Estimated by a model fitted to DFT

P63/mmc MgMoN2(0001) on I4/mmm SrO2(001) / ML-predicted r²SCAN+rVV10 / work of separation: 2.66 J/m²
BaB2Se6 (001)/KH (110) interface / ML-predicted r²SCAN+rVV10 / work of separation: 0.26 J/m²
Ir (100)/ZnSe2 (100) interface / ML-predicted r²SCAN+rVV10 (remark: this method failed a lab check: work of separation) / work of separation: 2.9 J/m²
TiSi2 (001) (Fddd)/BeTe (100) interface / ML-predicted r²SCAN+rVV10 (remark: this method failed a lab check: work of separation) / work of separation: 1.61 J/m²
WN (10-10)/BaMg2Bi2 (0001) interface / ML-predicted r²SCAN+rVV10 (remark: this method failed a lab check: work of separation) / work of separation: 0.92 J/m²
Fm-3m ThN(100) on Pca21 ZrO2(100) / ML-predicted r²SCAN+rVV10 (remark: this method failed a lab check: work of separation) / work of separation: 2.49 J/m²
CuAu (101) on W-terminated WC (0001) / ML-predicted r²SCAN+rVV10 (remark: this method has passed no lab check, and failed one on pairs that react) / work of separation: 3.92 J/m²
Rh (111) on SnO2 (101) / ML-predicted r²SCAN+rVV10 (remark: this method failed a lab check: a work of adhesion's change between two substrates) / work of separation: 2.02 J/m²
hexagonal MoTe2 (0001)/KLaS2 (10-14) interface / ML-predicted r²SCAN+rVV10 / work of separation: 0.34 J/m²
HfN (100)/Ba3SiO5 (001) interface / ML-predicted r²SCAN+rVV10 (remark: this method failed a lab check: work of separation) / work of separation: 1.26 J/m²
ScRh3 (111)/MgAg (100) interface / ML-predicted r²SCAN+rVV10 / work of separation: 2.79 J/m²
R-3m Sb(0001) on P-3m1 La2O3(01-11) / ML-predicted r²SCAN+rVV10 (remark: this method failed a lab check: work of separation) / work of separation: 0.41 J/m²
Fm-3m CaSe(100) on Fm-3m NaCl(100) / ML-predicted r²SCAN+rVV10 / work of separation: 0.23 J/m²
B13C2 (0001)/LaRu2 (111) interface / ML-predicted r²SCAN+rVV10 / work of separation: 4.82 J/m²
Nb3Sn (110)/Yb (110) interface / ML-predicted r²SCAN+rVV10 / work of separation: 2.41 J/m²
Ba3SnO (111)/Al (111) interface / ML-predicted r²SCAN+rVV10 / work of separation: 1.49 J/m²